Estimates, from a fitted model

# ML-estimated lattice part of the thermal conductivity [W/(m K)]; ML-estimated shear modulus [GPa]; ML-estimated highest optical phonon frequency [cm-1]; ML-estimated Debye temperature θ_D [K]
Rb4SiSb6, 0.441, 9, 379, 143
Al2ZnAs, 4.07, 33, 332, 318
AlTeAs2, 5.8, 26, 356, 257
BaHo2Se4, 2.24, 29, 202, 224
YPtAs, 2.88, 50, 206, 264
As2Ce4Pb, 2.15, 31, 195, 197
MgZrMn9Ni2P5, 5.9, 73, 432, 455
OSeTi, 3.83, 31, 581, 298
hexagonal TbZnPd (P-62m, #189), 2.66, 28, 190, 223
K14GeB3As9, 0.57, 8, 922, 182
GeLa3SbSe7, 0.72, 25, 262, 222
CrLiSe2, 2.03, 33, 311, 286
GaSiTe3, 1.46, 16, 504, 184
TmPdSi, 3.88, 59, 328, 292
BaRbSb, 0.77, 10, 122, 143
La0.89Co0.1Fe3.9Sb12.02, 1.48, 59, 253, 308